## ordered Sr0.5Ca0.5OHBr in P3m1, trigonal
ML-G0W0 with spin-orbit coupling results
predicted band gap Eg: 7.14 eV

## La4WO7 in C2/m, monoclinic
ML-hybrid DFT (HSE06) results
predicted band gap Eg: 0.73 eV

## Ba3NpTa3Mn3N3 in F-43m, cubic
ML-hybrid DFT (HSE06) results
predicted band gap Eg: 0.00 eV

## FrHO in Amm2, orthorhombic
ML-hybrid DFT (HSE06) results
predicted band gap Eg: 4.24 eV

## KLaO2 in Pmmm, orthorhombic
ML-hybrid DFT (HSE06) results
predicted band gap Eg: 4.58 eV

## Sr2Fe2S5 in P321
ML-hybrid DFT (HSE06) results
predicted band gap Eg: 2.05 eV

## Zr2Ta4S in P4/nmm, tetragonal
ML-hybrid DFT (HSE06) results
predicted band gap Eg: 0.00 eV

## C10H9VBr2O8 in P-1, triclinic
ML-hybrid DFT (HSE06) results
predicted band gap Eg: 2.84 eV

## FePd2Ag2 in C2/m
ML-hybrid DFT (HSE06) results
predicted band gap Eg: 0.00 eV

## NaTi3Ru3AlTe in I-4m2, tetragonal
ML-hybrid DFT (HSE06) results
predicted band gap Eg: 0.00 eV

## CsRbHgO2 in P-1
ML-hybrid DFT (HSE06) results
predicted band gap Eg: 3.43 eV

## Y3Sc9Ti2Nb4N18 in R-3, rhombohedral
ML-hybrid DFT (HSE06) results
predicted band gap Eg: 0.00 eV

## Sr3AlO4F in Pnma, orthorhombic
ML-hybrid DFT (HSE06) results
predicted band gap Eg: 5.92 eV

## Sm2(C2O4)(HBiO3)2·4H2O in P-1
ML-hybrid DFT (HSE06) results
remark: 4f levels left out
predicted band gap Eg: 5.10 eV

## KSrLaPoO6 in F-43m, cubic
ML-hybrid DFT (HSE06) results
predicted band gap Eg: 3.16 eV

## Bi7KSi8O28 in P1, triclinic
ML-hybrid DFT (HSE06) results
predicted band gap Eg: 2.68 eV

## Cs2YUSe4 in P2/m, monoclinic
ML-hybrid DFT (HSE06) results
predicted band gap Eg: 0.76 eV

## ordered Al2CSe0.5S0.5 in P21, monoclinic
ML-hybrid DFT (HSE06) results
predicted band gap Eg: 3.00 eV

## Ca2SrF6 in P-6
ML-hybrid DFT (HSE06) results
predicted band gap Eg: 9.49 eV

## AgDyW2O8 in P1
ML-hybrid DFT (HSE06) results
remark: 4f levels left out
predicted band gap Eg: 3.67 eV

## Y6AgS4 in Cmcm, orthorhombic
ML-hybrid DFT (HSE06) results
predicted band gap Eg: 0.00 eV

## Sr2CrSbO6 in P-1, triclinic
ML-hybrid DFT (HSE06) results
predicted band gap Eg: 3.37 eV

## V3(PO4)4 in P21/c
ML-hybrid DFT (HSE06) results
predicted band gap Eg: 1.78 eV

## Rb2AsS3 in C2/m, monoclinic
ML-hybrid DFT (HSE06) results
predicted band gap Eg: 3.01 eV

## TlScGeI6 in F-43m
ML-GW (G0W0 from HSE06) results
predicted band gap Eg: 3.39 eV

## CdZn2O3 in Cmc21
ML-HSE06+D3 results
predicted band gap Eg: 1.96 eV

## Rb3Ca2NiF9 in P-3m1, trigonal
ML-hybrid DFT (HSE06) results
predicted band gap Eg: 6.84 eV

## NiCoCrNbO6 in R3, rhombohedral
ML-hybrid DFT (HSE06) results
predicted band gap Eg: 3.55 eV

## Pu2TeSe3BrCl3 in Cc, monoclinic
ML-G0W0 with spin-orbit coupling results
predicted band gap Eg: 1.73 eV

## ordered Mg0.5Hg0.25Cd0.25Se in I-42m, tetragonal
ML-GW (G0W0 from r2SCAN) results
predicted band gap Eg: 2.41 eV

## K5UO5 in C2/m, monoclinic
ML-hybrid DFT (HSE06) results
predicted band gap Eg: 2.44 eV

## Sr2TiSiO6 in P4/mmm, tetragonal
ML-hybrid DFT (HSE06) results
predicted band gap Eg: 3.25 eV